# Predictions of a model fitted to DFT for real and hypothetical materials (not calculations)

At the ML-HSE06 level, Bi2FeGd2O8 (P1) shows an estimated band gap of 1.49 eV.

According to ML-HSE06, BrLuO4Y2 (Cmcm) has an estimated band gap of 5.61 eV.

According to ML-HSE06, Eu2H6Ni (Fm-3m) has an estimated band gap of 1.23 eV.

At the ML-HSE06 level, Cu2BrClF2 (P1) shows an estimated band gap of 2.45 eV.

At the ML-HSE06 level, AgCuB2Te2S2 (C2) shows an estimated band gap of 2.02 eV.

At the ML-HSE06 level, PdS6V2 (C2/m) shows an estimated band gap of 0.00 eV.

At the ML-HSE06 level, Ge2K3La3Sn (F-43m) shows an estimated band gap of 0.60 eV.

At the ML-HSE06 level, CaMoN2 (P63/mmc) shows an estimated band gap of 0.72 eV.

At the ML-HSE06 level, Ba2O4Re (P4/n) shows an estimated band gap of 2.16 eV.

At the ML-HSE06 level, CaCu4O5 (Pmmn) shows an estimated band gap of 3.16 eV.

At the ML-HSE06 level, CrO6Ra2Tc (I4/m) shows an estimated band gap of 1.69 eV.

According to an ML model of an optimally tuned hybrid, HfUNiO6 (C2/c) has an estimated band gap of 3.21 eV.

At the ML-HSE06 level, MgN3NaW (R-3m) shows an estimated band gap of 2.62 eV.

According to ML-HSE06+D3, CdF8V (P-1) has an estimated band gap of 3.09 eV.

According to ML-HSE06, AtBr2In (C2/m) has an estimated band gap of 2.42 eV.

At the ML-HSE06 level, Cu2IrMnNb12 (P4mm) shows an estimated band gap of 0.00 eV.